## Hg5KBr11 (space group C2/m)
ML-r²SCAN+rVV10 results
E_f: -0.72 eV atom⁻¹

## Pt4HfMgGe2 (space group P4/mmm)
ML-r2SCAN meta-GGA results
E_f: -0.70 eV atom⁻¹